ML-r²SCAN with HSE06 band edges predicts that the interface between TiCu and ZnO(10-10) (remark: this method failed a lab check) has an electron injection barrier of -0.27 eV.